Neural-network predictions (not simulated directly).

AmSr2SbO6 in P2_1/c, monoclinic by ML-r2SCAN, quasi-harmonic to first order → mean linear thermal expansion at 300 K by r2SCAN 9 10⁻⁶/K
WCu4O5 in C2/m, monoclinic by ML-r2SCAN → mean linear thermal expansion at 300 K 8 ppm/K
KY4Sc10As12Ru4 in Cm, monoclinic by ML-r2SCAN → mean linear thermal expansion at 300 K 11 ppm/K
Zn2Sr2O2TeSe in P3m1, trigonal by ML-r2SCAN, quasi-harmonic to first order → mean linear thermal expansion at 300 K by r2SCAN 11 10⁻⁶/K
Ni6AlScNaO14 in Cm, monoclinic by ML-r2SCAN+U → mean linear thermal expansion at 300 K 7 ppm/K
BaB4O7 in P63/m by ML-r2SCAN → mean linear thermal expansion at 300 K 7 ppm/K
ZnCu2RhBa4 in P-6m2, hexagonal by ML-r2SCAN → mean linear thermal expansion at 300 K 18 ppm/K
Er2PdGa3 in P-421m by ML-r2SCAN → mean linear thermal expansion at 300 K 13 ppm/K